Estimates from a network trained on simulations for possibly hypothetical materials:

ML-r²SCAN run on NiSiB₆ (Cmce) finished: Eb (hole polaron) = 12.1 meV
ML-r2SCAN+rVV10 and r2SCAN run on Ba₂MgP₂ (Ibam) finished: Eb (hole polaron) = 41 meV
ML-r2SCAN+rVV10 and r2SCAN run on Cd2PoSe (P-4m2) finished: Eb (hole polaron) = 11.7 meV
ML-r2SCAN+rVV10 and r2SCAN run on Mn₂CaO₃ (C2/m) finished: Eb (hole polaron) = 282 meV
ML-r2SCAN+rVV10 and r2SCAN run on TmPSe₂S₂ (C2) finished: Eb (hole polaron) = 39 meV
ML-r²SCAN run on lithium metaborate dihydrate (Pbca) finished: Eb (hole polaron) = 493 meV
ML-r²SCAN run on Sr₅Al₂P₆ (Pbam) finished: Eb (hole polaron) = 36 meV
ML-r2SCAN+rVV10 and r2SCAN run on La2Te2S (R-3m) finished: Eb (hole polaron) = 35 meV
ML-r²SCAN run on Ba3Cr2O7 (P-1) finished: Eb (hole polaron) = 219 meV
ML-r2SCAN+rVV10 and r2SCAN run on BOCl (Pmmn) finished: Eb (hole polaron) = 248 meV
ML-r2SCAN+rVV10 and r2SCAN run on Sr4MgTe5 (I4/mmm) finished: Eb (hole polaron) = 43 meV
ML-r²SCAN run on ScAlWO₆ (P-31c) finished: Eb (hole polaron) = 354 meV
ML-r²SCAN run on potassium bromate (R3c) finished: Eb (hole polaron) = 206 meV
ML-r²SCAN run on KRb₂La₃Te₂S₄ (P222) finished: Eb (hole polaron) = 75 meV
ML-r2SCAN+rVV10 and r2SCAN run on thorium(IV) nitride (I-43d) finished: Eb (hole polaron) = 98 meV
ML-r2SCAN+rVV10 and r2SCAN run on CuGeAsS (I212121) finished: Eb (hole polaron) = 3.1 meV
ML-r2SCAN+rVV10 and r2SCAN run on K₃Na₃Li₂Al₁₀Cu₂Te₂₀ (P4/mcc) finished: Eb (hole polaron) = 39 meV
ML-r²SCAN run on calcium orthotellurate (C2/m) finished: Eb (hole polaron) = 315 meV
ML-r²SCAN run on ZrAsO₄ (Cm) finished: Eb (hole polaron) = 357 meV
ML-r²SCAN run on Hf₃Zr₂Sb₄As₆O₃₅ (Pa-3) finished: Eb (hole polaron) = 469 meV
ML-r²SCAN run on YCu₅S₄ (Immm) finished: Eb (hole polaron) = 25.9 meV
ML-r²SCAN run on Na2LaAcTe4 (P2/m) finished: Eb (hole polaron) = 44 meV
ML-r2SCAN+rVV10 and r2SCAN run on MgInGaTe₄ (I-4) finished: Eb (hole polaron) = 15.8 meV
ML-r²SCAN run on HgMg₂S₃ (Cmce) finished: Eb (hole polaron) = 84 meV